Surrogate-model predictions

surrogate r2SCAN+rVV10 gives NaAlF₄(010) with an Ac₂O₃(0001) overlayer a work per unit area to separate the interface into two free surfaces of 0.82 J m-2.
surrogate r2SCAN+rVV10 predicts that P6/mmm LaZn5(0001) on P63/mmc NbSe2(0001) has a work per unit area to separate the interface into two free surfaces of 1.36 J m-2.
surrogate r2SCAN+rVV10 predicts that SrGeTeO₆(0001) with an YAlO₃(110) overlayer has a work per unit area to separate the interface into two free surfaces of 1.8 J m-2.
surrogate r2SCAN+rVV10 gives Ga(001) with a CuAu₃(110) overlayer a work per unit area to separate the interface into two free surfaces of 2.25 J m-2.
surrogate r2SCAN+rVV10 predicts that YIr₂(100) with a PtIn₂(111) overlayer has a work per unit area to separate the interface into two free surfaces of 2.49 J m-2.
surrogate r2SCAN+rVV10 predicts that CsN₃(110) with a Ca₅P₃O₁₂F(0001) overlayer has a work per unit area to separate the interface into two free surfaces of 0.44 J m-2.
surrogate r2SCAN+rVV10 predicts that P21/c NdSe2(10-2) on Fm-3m Na2Se(111) has a work per unit area to separate the interface into two free surfaces of 0.35 J m-2.
surrogate r2SCAN+rVV10 gives Ra(100) with a TaIr₃(100) overlayer a work per unit area to separate the interface into two free surfaces of 1.96 J m-2.
surrogate r2SCAN+rVV10 predicts that Sr₂Ge(100) with a TbMg(100) overlayer (remark: this method failed a lab check: work of separation) has a work per unit area to separate the interface into two free surfaces of 1.19 J m-2.
surrogate r2SCAN+rVV10 predicts that PbS(100) with a ZrSi₂(010) overlayer (remark: this method failed a lab check: work of separation) has a work per unit area to separate the interface into two free surfaces of 1.77 J m-2.
surrogate r2SCAN+rVV10 gives rhombohedral LaAlO₃(011̄2) with an In(001) overlayer (remark: this method failed a lab check: work of separation) a work per unit area to separate the interface into two free surfaces of 1.2 J m-2.
surrogate r2SCAN+rVV10 predicts that AlO₂H(100) with a FePd(001) overlayer (remark: this method failed a lab check: work of separation) has a work per unit area to separate the interface into two free surfaces of 0.83 J m-2.
surrogate r2SCAN+rVV10 predicts that Ni(110) with a DyH₂(110) overlayer has a work per unit area to separate the interface into two free surfaces of 2.69 J m-2.
surrogate r2SCAN+rVV10 gives SiC₂N₄(111) with a BaAl₂O₄(0001) overlayer a work per unit area to separate the interface into two free surfaces of 1.48 J m-2.
surrogate r2SCAN+rVV10 gives Bi(0001) on Ta-ended Ta2N(10−11) (ε-Fe2N structure) (remark: this method has passed no lab check, and failed one on pairs that react) a reversible work per unit area to separate the interface into two free surfaces of 2.57 J m-2.
surrogate r2SCAN+rVV10 gives C2/m NbTe2(10-1) on Cmcm TaB(010) a work per unit area to separate the interface into two free surfaces of 2.44 J m-2.